Q: What does ML-DFT (r2SCAN) give for BaCuHgSe3 (P-1) (remark: without LO-TO splitting)?
A: The top optical phonon is 238 cm⁻¹.

Task: estimate the ML-DFT (r2SCAN) result for amorphous Y56Nb34B10 oxide (remark: a learned potential made the glass).
Answer: static dielectric constant 19.6

Q: What does ML-r2SCAN+rVV10 give for C18H14P2O2S2 (P312)?
A: The mean electron mass is 4.2 electron masses.

Task: estimate the ML-DFT (r2SCAN) result for zinc blende AgBr.
Answer: mean electron mass 0.239 electron masses

Q: What does ML-r2SCAN+rVV10 give for the tetragonal In (001)/tetragonal Ba2ZrO4 (001) interface (remark: this method failed a lab check)?
A: The work of separation is 0.68 J/m².

Q: What does ML-DFT (r2SCAN) give for Ba5NiPd3Pt (Cmc21)?
A: The energy of formation is -0.48 eV per atom.

Q: What does ML-r2SCAN+rVV10 give for ordered BeSi0.25Sn0.5Ge0.25N2 (Pnna)?
A: The energy of formation is -0.79 eV per atom.

Task: estimate the ML-r2SCAN+rVV10 result for a-Zn0.84Ge0.11Ga0.05Ox (remark: a learned potential made the glass).
Answer: density 5.35 g/cm³

Task: estimate the ML-hybrid DFT (HSE06) result for La2IrO5 (I4/m) (remark: without LO-TO splitting).
Answer: top optical phonon 721 cm⁻¹

Task: estimate the ML-hybrid DFT (HSE06) result for S on Se's site in As4Se3S3 (Cm) (remark: further charges may be stable).
Answer: transition level above valence band (+1/0) 0.07 eV

Q: What does ML-DFT (r2SCAN) give for V2Ru4CuGe (P4/mmm)?
A: The shear modulus is 115 GPa.

Q: What does ML-DFT (r2SCAN) give for the YRh–CdTe (001) interface?
A: The interface energy is -0.27 J/m².

Task: estimate the ML-DFT (r2SCAN) result for Mg2BeSi2O7 (P-421m).
Answer: mean lattice thermal conductivity with one isotope of each element at 300 K by the Boltzmann equation in r2SCAN 8.5 W/(m K)

Q: What does ML-r2SCANh give for Ga2GeSi2Te3 (P-3m1)?
A: The static permittivity is 10.9.

Q: What does ML-DFT (r2SCAN) give for a Ca2Pt4Zn3(111) slab (Cmce)?
A: The work function is 3.61 eV.

Task: estimate the ML model of a dielectric-dependent hybrid with spin–orbit coupling result for the SrSnxTi1−xO3 (x = 0.5)/LaAlxSc1−xO3 (x = 0.25) interface on a (001) SrTiO3 substrate (remark: this method failed a lab check).
Answer: hole barrier from the first layer into the second -0.41 eV